# Neural-network predictions for known or invented materials (not first-principles results)

[ML-r2SCAN with hybrid band edges] Pr0.5Ti0.5O1.5N0.17–1L-WSe2 interface (remark: a learned potential made the glass; this method failed a lab check; 4f levels left out): conduction band offset (CBO, Pr0.5Ti0.5O1.5N0.17 minus WSe2) = 1.80 eV
[ML-r2SCAN+rVV10] amorphous Ge51Si18Sb7S24 (remark: a learned potential made the glass): mass density = 4.11 g/cm^3
[ML-r2SCAN+rVV10 with HSE06 band edges] monolayer BiOCl on HfN(100) (remark: this method failed a lab check): Schottky barrier Φn = -0.78 eV
[ML-r2SCAN+U and HSE06] CsCuFeF6 [P1]: low-frequency dielectric constant = 7.6
[ML-r2SCAN] Hf8N [P2/m], (10-2) surface: WF = 3.97 eV
[ML-r2SCAN+rVV10 with HSE06 band edges] film of P-3m1 TiSe2(0001) on R3m MoS2(0001) (remark: this method failed a lab check): Schottky barrier Φn = 1.04 eV
[ML-r2SCAN+rVV10] Im-3m Na(110) on Im-3m Ta(110) (remark: this method failed a lab check): ideal work of separation (W_sep) = 1.39 J m⁻²
[ML-r2SCAN] PbLaCuS3 [Pnma]: formation energy from the elements = -1.35 eV per atom
[ML-r2SCAN with HSE06 band edges] Zn4BeS5 [I-4m2], interstitial Zn (remark: further charges may be stable): (+/0) charge transition level above the VBM = 2.52 eV
[an ML model of a dielectric-dependent hybrid+SOC] β-(In0.125Ga0.875)2O3/β-Al1.25In0.25Ga0.5O3 heterostructure grown on β-Al0.5Ga1.5O3(001) (remark: this method failed a lab check): valence band offset of β-In0.25Ga1.75O3 with respect to β-Al1.25In0.25Ga0.5O3 = 0.25 eV
[ML-PBEsol] FrSc63 [No. 225]: shear modulus G = 28.7 GPa
[ML-r2SCAN with HSE06 band edges] ZrRh3 contact on ZnS(001) (remark: this method failed a lab check): Schottky barrier Φn = 0.98 eV
[ML-r2SCAN+rVV10] amorphous Ge10Te79Se11 (remark: a learned potential made the glass): energy of formation = 0.08 eV per atom
[ML-r2SCAN] amorphous P57Sn33Se10 oxide (remark: a learned potential made the glass): εs = 7.7
[ML-r2SCAN] face-centered cubic Rh, Hf as a dilute alloying solute: enthalpy of solution from the pure element = -2.62 eV
[ML-r2SCAN] MgCu12Be [No. 1]: predicted VBM–CBM gap = 0.00 eV